Surrogate-model predictions for materials that may not exist

crystal & symmetry & method & shear modulus μ [GPa] \\
\hline
CoSi$_5$TcPt & No. 123 & ML-DFT-r2SCAN & 83 \\
Ti$_4$Co$_3$CaO$_{12}$ & No. 146 & ML-r2SCAN+U & 94 \\
La6RhTe2 & P-62m & ML-DFT-PBEsol & 22.8 \\
Ca2La2Y2Zn3Sn3 & P4/mmm & ML-DFT-r2SCAN & 34.6 \\
Zr$_2$LuLi$_7$N$_6$ & No. 162 & ML-DFT-r2SCAN & 120 \\
Pt$_{12}$Ga$_3$Zn & No. 123 & ML-DFT-r2SCAN & 81 \\
ZnOSe & Pmn21 & ML-r2SCAN+U & 28.4 \\
Co$_3$O$_3$F & No. 2 & ML-DFT-r2SCAN & 64 \\
Sm12Ca3Bi & P4/mmm & ML-DFT-r2SCAN & 19.8 \\
Ni$_7$Mg & No. 225 & ML-DFT-r2SCAN & 89 \\
Sc$_2$As & No. 139 & ML-DFT-r2SCAN & 56 \\
Rh$_2$PGa & No. 225 & ML-DFT-r2SCAN & 30.9 \\
Zn$_3$Au$_2$ & No. 12 & ML-DFT-r2SCAN & 25.7 \\
Al$_3$Y$_3$Ca & No. 161 & ML-DFT-r2SCAN & 33.4 \\
Ru$_5$NbY$_2$Si$_2$ & No. 127 & ML-DFT-r2SCAN & 95 \\
Mg$_4$Ru$_3$Co & No. 123 & ML-DFT-r2SCAN & 59 \\